Estimates, from a fitted model

ML-estimated band gap [electron-volts]
Zn3C0.1N1.9 = 1.43
Nd10Se3.5S10.5O = 2.46
Ni2S4Si = 1.49
FFePbSe2 = 0.90
Ba0.7Zn0.3PrCuS3 = 2.18
Cu3P1.95As0.05O8 = 2.82
lithium yttrium magnesium selenide (Li2Y2Mg3Se7) = 2.94
PdBr1.8Cl0.2 = 1.71
Al0.12Ga0.38In0.5P0.5As0.5 = 1.57
Ge2SiAs2.6S0.4 = 1.25
gallium copper telluride (Ga1.22Cu0.78Te2.01) = 1.19
BaGeS4Zn = 3.55
Na4SiS4 (sodium tetrathiosilicate) = 3.74
Ag2CdSiTe4 = 1.43
Sr1.1Y0.1Er0.015F1.9 = 3.64
Ag5Cl2PSe4 = 2.25